Machine-learning estimates, not calculations

estimated HSE06 predicts that the Ta_Al-V_N complex in wurtzite AlN has a E_B (neutral) of 3.06 eV.

surrogate HSE06 predicts that Al on Ti's site next to Re on Ti's site in rutile TiO2 [P42/mnm] has a binding energy for Al_Ti(-1) + Re_Ti(+3) → Al_Ti–Re_Ti(+2) of 0.28 eV.

ML-estimated HSE06 gives a single Sc atom replacing Sn as a nearest neighbour of a single Na interstitial in tetragonal SnO a binding energy (positive if they attract) (Sc_Sn(-1) + Na_i(+1) → Sc_Sn–Na_i(0)) of 0.4 eV.

ML-HSE06 gives a vacancy on the Hf sublattice as a nearest neighbour of Ni at an interstitial site in baddeleyite-type HfO2 an energy released by the reaction v_Hf(-4) + Ni_i(0) → v_Hf–Ni_i(-4) of 2.06 eV.

ML-estimated HSE06 predicts that the Mg_Ce-N_O pair in ceria (CeO2) has an equilibrium binding energy at mid-gap of 1.74 eV.

ML-predicted HSE06 gives B on C's site next to Lu on Si's site in 4H-SiC a binding energy of the pair in charge state +2 of 1.7 eV.

ML-estimated HSE06 gives a H_i interstitial beside an extra, interstitial F atom in cubic diamond (C) a binding energy when E_F lies at mid-gap of 1.52 eV.

estimated HSE06 predicts that one Cu atom in an interstitial position and an extra C atom between lattice sites on neighbouring sites in diamond cubic Si [Fd-3m] has a binding energy with the Fermi level at the conduction band's bottom of 1.61 eV.

ML-HSE06 gives the first-neighbour pair formed by an extra H atom between lattice sites and the Ga-on-O substitution in wurtzite ZnO [P63mc] a binding energy (positive if they attract) (between neutral defects) of 2.62 eV.

surrogate HSE06 predicts that Be on the Si sublattice with interstitial H as its nearest neighbour in α-quartz SiO2 has a binding energy for all-neutral constituents of 6.05 eV.

ML-estimated HSE06 gives Ru at a site normally held by Ge as a nearest neighbour of an interstitial Li atom in germanium a stabilization energy of the pair in Ru_Ge(0) + Li_i(+1) → Ru_Ge–Li_i(+1) of 0.29 eV.

ML-estimated HSE06 gives the first-neighbour pair formed by Re at a site normally held by Ga and the Ti_Ga substitutional defect in 3C-GaP an energy lowering upon pairing, Re_Ga(+1) + Ti_Ga(+1) → Re_Ga–Ti_Ga(+2) of -0.18 eV.

estimated HSE06 predicts that a complex of a Na_Al substitution and an extra, interstitial Ni atom in zinc-blende AlAs has a binding energy associated with Na_Al(-1) + Ni_i(+1) → Na_Al–Ni_i(0) of 1.51 eV.

ML-predicted HSE06 gives one S atom in place of a host O atom adjacent to Si at a site normally held by In in bixbyite In2O3 a E_B (neutral) of 0.58 eV.

ML-estimated HSE06 gives Ba at a site normally held by Zr as a nearest neighbour of substitutional W on the Zr site in monoclinic ZrO2 [P21/c] a Fermi-level-dependent binding energy at mid-gap of 1.21 eV.

ML-predicted HSE06 predicts that the Be_i defect in the first coordination shell of Ge substituting for In in InGaZnO4 [P2/m] (an ordered alloy) has a pair binding energy for a Fermi level at mid-gap of -0.5 eV.

ML-estimated HSE06 predicts that a H interstitial beside Zr in place of one Si atom in beta-Si3N4 has an association energy for Zr_Si(0) + H_i(-1) → Zr_Si–H_i(-1) of 0.93 eV.

ML-HSE06 gives a potassium atom occupying an indium site beside chlorine substituting for phosphorus in zinc-blende InP an energy lowering upon pairing, Cl_P(+2) + K_In(-2) → Cl_P–K_In(0) of 1.99 eV.

surrogate HSE06 predicts that the O_i defect next to Zn on the La sublattice in hexagonal La2O3 has a complex binding energy for total charge -5 of -0.24 eV.

surrogate HSE06 gives an interstitial Cr atom and the H_i defect side by side in rock-salt MgO a binding energy (positive if they attract) (between neutral defects) of 2.31 eV.

surrogate HSE06 predicts that Na on the Ga sublattice paired with Ge substituting for Ga at nearest-neighbour distance in beta-Ga2O3 [C2/m] has a binding energy of the pair in charge state -1 of 0.97 eV.

ML-HSE06 gives Zn at a site normally held by Ga and Fe on the Ga sublattice side by side in zinc-blende GaAs an energy released by the reaction Fe_Ga(0) + Zn_Ga(-1) → Fe_Ga–Zn_Ga(-1) of 0.02 eV.

surrogate HSE06 predicts that Sn at a site normally held by Ca paired with O on the F sublattice at nearest-neighbour distance in CaF2 [Fm-3m] has a complex binding energy for total charge +3 of -0.58 eV.

ML-predicted HSE06 gives the C-on-Zn substitution directly beside a single Fe interstitial in zinc-blende ZnS a complex binding energy with E_F at the conduction band's bottom of 1.57 eV.

ML-estimated HSE06 predicts that a Mg_Al substitution paired with a scandium atom occupying an aluminum site in alpha-Al2O3 [R-3c] has a E_B (neutral) of 0.24 eV.

ML-HSE06 predicts that the Ca_Ga-Sc_Ga complex in wurtzite GaN has a reaction energy gain for Ca_Ga(-1) + Sc_Ga(0) → Ca_Ga–Sc_Ga(-1) of 0 eV.

ML-HSE06 gives a vacancy left by a missing La atom directly beside B on the La sublattice in rhombohedral LaAlO3 [R-3c] a stabilization energy of the pair in B_La(0) + v_La(-2) → B_La–v_La(-2) of 0.8 eV.

ML-estimated HSE06 gives the nearest-neighbour configuration of the S-on-O substitution and N at a site normally held by O in rutile GeO2 [P42/mnm] a binding energy (positive if they attract) (N_O(0) + S_O(+3) → N_O–S_O(+3)) of 2.43 eV.

ML-predicted HSE06 gives Nb on Si's site next to Ti on Si's site in Si2N2O [Cmc21] an equilibrium binding energy at the valence band's top of 0.27 eV.

surrogate HSE06 gives a complex of W replacing a Mo atom and Zr substituting for Mo in molybdenite (MoS2) [P63/mmc] a binding energy, neutral complex from neutral partners of -0.13 eV.

ML-estimated HSE06 predicts that a complex of Na on the Cu site and Sr on the Cu site in Cu2O [Pn-3m] has a binding energy evaluated at the conduction band's bottom of 0.12 eV.

ML-predicted HSE06 predicts that the Si_O-Na_i pair in bixbyite Y2O3 has a complex binding energy, Si_O(0) + Na_i(+1) → Si_O–Na_i(+1) of 0.39 eV.